Estimates, from a fitted model

Columns: ML-estimated modulus of rigidity [GPa]; ML-estimated bulk modulus [gigapascals]; ML-estimated volume per atom [Å³]; ML-estimated highest phonon frequency [cm⁻¹]; ML-estimated indentation hardness [GPa]
SrBa2B2TeO9, 38, 84, 13.8, 1200, 4.93
SbS, 16, 26.8, 25, 300, 1.00
CdEu2Sb2, 24, 41.1, 31, 160, 2.30
Zr0.99Si0.01N0.935, 160, 230, 12.1, 510, 18.2
Sc3CoN4 (Immm), 110, 195, 10.8, 680, 15.5
Pd2AgF5, 16, 65, 14.0, 500, 2.22
V0.75Ta0.25, 46, 176, 14.9, 310, 3.93
Mo2N3 (Ia-3, no. 206), 150, 307, 10.4, 810, 19.0
PS0.6As1.4, 14, 20.4, 23, 450, 1.71
HfB3 (Pm-3m), 200, 239, 9.4, 920, 21.6
NiLa, 14, 53, 23, 150, 1.57
Cs3S, 2.3, 6.0, 66, 150, 0.374
LiNb3(TiO6)2, 66, 139, 11.4, 910, 8.3
CdNaF3, 23, 57, 13.7, 450, 1.16
As0.09P0.91, 22, 26.8, 20, 500, 4.23
GePd3C2 (P63/mmc), 53, 160, 12.7, 790, 4.73
rubidium phosphide, 5.3, 14.4, 41, 150, 0.62
NICr2O8, 28, 52, 13.1, 1300, 3.96
PtCdLi2RbF9, 20, 42.7, 13.2, 620, 2.22
Co2Ni, 80, 191, 11.0, 270, 1.46
Cd0.8Mg0.2, 16, 46.7, 21, 170, 0.85
SnAl, 28, 56, 24, 260, 2.09
NbMn4 (Pm-3m, no. 221), 80, 145, 13.4, 310, 7.6
ReYB4, 190, 245, 10.3, 880, 25.1
Eu2B5Cl21, 6.4, 13.7, 25, 760, 1.38
Ti0.95Ni0.05C0.97 (Fm-3m, no. 225), 190, 243, 10.4, 630, 32.5
Sn0.62As0.38, 30, 51, 25, 160, 1.59
Sm2SrB2O7, 52, 122, 12.5, 1300, 7.5
HoFe4.1Te0.9, 46, 105, 15.8, 280, 4.88
Sm4Sr4BaGe4O19, 55, 113, 14.5, 780, 6.8
Cl5I2K3, 5.3, 11.5, 33, 250, 0.439
Pd6OsV, 80, 208, 14.4, 240, 3.22